BaCa7Ga4Nb4O24 (space group P3m1) | ML-PBE0 (remark: without LO-TO splitting) | highest-frequency Γ mode without LO–TO splitting: 859 cm-1
Cd4Ag2B2MoS2O8 (space group P21/c) | ML-r²SCAN (remark: without LO-TO splitting) | highest-frequency Γ mode without LO–TO splitting: 1352 cm-1
V6MgRu2O12 (space group No. 12) | ML-r²SCAN (remark: without LO-TO splitting) | highest-frequency Γ mode without LO–TO splitting: 660 cm-1
ordered In0.875Al0.125Sb (space group No. 216) | ML-r²SCAN (remark: without LO-TO splitting) | highest-frequency Γ mode without LO–TO splitting: 278 cm-1
diboron trioxide (space group No. 36) | ML-r²SCAN (remark: without LO-TO splitting) | highest-frequency Γ mode without LO–TO splitting: 1279 cm-1
Ba5Ga2Pt5Rh3O17 (space group No. 139) | ML-r²SCAN (remark: without LO-TO splitting) | highest-frequency Γ mode without LO–TO splitting: 718 cm-1
Li15TlTa16O48 (space group No. 2) | ML-r²SCAN (remark: without LO-TO splitting) | highest-frequency Γ mode without LO–TO splitting: 936 cm-1
ordered Mg0.25Zn0.75Se (space group No. 6) | ML-r²SCAN (remark: without LO-TO splitting) | highest-frequency Γ mode without LO–TO splitting: 305 cm-1
HfZrMnV3Se8 (space group No. 8) | ML-r²SCAN (remark: without LO-TO splitting) | highest-frequency Γ mode without LO–TO splitting: 273 cm-1
LaCd2Bi3O8 (space group No. 70) | ML-r2SCANh (remark: without LO-TO splitting) | highest-frequency Γ mode without LO–TO splitting: 573 cm-1
Co4Re4WO22 (space group No. 4) | ML-r2SCAN+U (remark: without LO-TO splitting) | highest-frequency Γ mode without LO–TO splitting: 1050 cm-1
Mg2FeAlMo2O8 (space group No. 51) | ML-r2SCAN+U (remark: without LO-TO splitting) | highest-frequency Γ mode without LO–TO splitting: 730 cm-1